Compound	Method	Remark	Interface separation energy [J/m2]
Im-3m Ta(111)/I4/mcm CsN3(101)	ML-r²SCAN+rVV10	this method failed a lab check	1.5
P4_2/mnm Ti2N(210)/P2_1/c As2Se3(010)	ML-r²SCAN+rVV10	this method failed a lab check	3.1
Fm-3m KI(100)/I-42d AgGaS2(101)	ML-r²SCAN+rVV10	this method failed a lab check	0.3
R32 Ni3Se2(01-12) on P21/m HfSe3(001)	ML-r²SCAN+rVV10	this method failed a lab check	0.4
I4/mmm In(110)/P4_2/mnm MgH2(100)	ML-r²SCAN+rVV10	this method failed a lab check	0.4
F-43m LuNiSb(110)/Fm-3m HgF2(110)	ML-r²SCAN+rVV10	this method failed a lab check	3.4
I23 Bi12GeO20(100)/F-43m ZnS(110), fit 2	ML-r²SCAN+rVV10	this method failed a lab check	0.6
Fm-3m NbC(100)/I4/mmm Ba4As2O(101)	ML-r²SCAN+rVV10	this method failed a lab check	0.8